compound; space group; method; predicted min. direct gap [eV]
Ag6Al2CrTiS10; Cm; ML-r2SCAN+U; 0.4
AgGaSiSe4; I-4; ML-r2SCAN+rVV10; 2.3
orthorhombic ZnCs2GeTe4; #29; ML-HSE06; 1.6
monoclinic NpAlSrO5; #15; ML-HSE06; 3.1
6H-Ta2Ba4O9; #176; ML-r2SCAN; 4.6
Li4Ca3Sn2N6; C2/m; ML-r2SCAN; 2.2
monoclinic Al2GeF8; #12; ML-r2SCAN+rVV10; 5.3
orthorhombic Lu2CaO4; #62; ML-GW (G0W0 from r2SCAN); 6.0